Surrogate-model predictions

We ran surrogate HSE06 on La on Zr's site next to S on O's site in monoclinic ZrO2 in P21/c and found that its binding energy (positive if they attract) (La_Zr(-1) + S_O(+6) → La_Zr–S_O(+5)) is 1.56 eV.
We ran ML-estimated HSE06 on the complex formed by Hf incorporated on the Al sublattice and Li in an interstitial position in alpha-Al<sub>2</sub>O<sub>3</sub> in No. 167 and found that its binding energy (positive if they attract) (Hf_Al(+1) + Li_i(+1) → Hf_Al–Li_i(+2)) is -0.34 eV.
When the complex formed by As incorporated on the Si sublattice and Zr incorporated on the C sublattice in 4H-SiC in No. 186 is calculated with ML-HSE06, the binding energy (positive if they attract) (between neutral defects) is 0.65 eV.
When the complex formed by As incorporated on the Si sublattice and F incorporated on the Ge sublattice in zinc-blende SiGe (ordered alloy structure) is calculated with ML-HSE06, the binding energy (positive if they attract) (Fermi level at the valence band's top) is 0.26 eV.
When the complex formed by Be incorporated on the Hf sublattice and Cu in an interstitial position in monoclinic HfO<sub>2</sub> is calculated with surrogate HSE06, the binding energy (positive if they attract) (Be_Hf(-1) + Cu_i(+2) → Be_Hf–Cu_i(+1)) is 2.49 eV.
When the complex formed by Y incorporated on the La sublattice and C in an interstitial position in rhombohedral perovskite LaAlO<sub>3</sub> is calculated with surrogate HSE06, the binding energy (positive if they attract) (Y_La(0) + C_i(0) → Y_La–C_i(0)) is 0.3 eV.
We ran ML-estimated HSE06 on Ce on O's site next to interstitial Ce in ceria (CeO2) in Fm-3m and found that its binding energy (positive if they attract) (Ce_O(0) + Ce_i(+1) + e⁻ → Ce_O–Ce_i(0)) is 1.22 eV.
We ran ML-predicted HSE06 on the complex formed by Al incorporated on the Ga sublattice and Cr in an interstitial position in GaP and found that its binding energy (positive if they attract) (Al_Ga(0) + Cr_i(+2) → Al_Ga–Cr_i(+2)) is 0.08 eV.
We ran estimated HSE06 on the complex formed by Ag incorporated on the In sublattice and Sc incorporated on the Ga sublattice in InGaZnO<sub>4</sub> in No. 10 (ordered alloy structure) and found that its binding energy (positive if they attract) (Fermi level at mid-gap) is 0.07 eV.
When the complex formed by W incorporated on the La sublattice and Zr incorporated on the La sublattice in hexagonal La<sub>2</sub>O<sub>3</sub> in No. 164 is calculated with ML-predicted HSE06, the binding energy (positive if they attract) (between neutral defects) is 0.73 eV.
When Cd on In's site next to interstitial Na in zinc-blende InP in F-43m is calculated with ML-predicted HSE06, the binding energy (positive if they attract) (between neutral defects) is 1.78 eV.
We ran ML-predicted HSE06 on the complex formed by Hf incorporated on the Sn sublattice and Na incorporated on the Sn sublattice in rutile SnO<sub>2</sub> in No. 136 and found that its binding energy (positive if they attract) (Fermi level at mid-gap) is 0.59 eV.